Output of a DFT surrogate for known or invented materials (not calculations).

Bi(0001) bonded to CaCO3(10−14) (calcite structure) | ML-r²SCAN+rVV10 (remark: this method failed a lab check) | work of interfacial separation per unit area 0.3 J m-2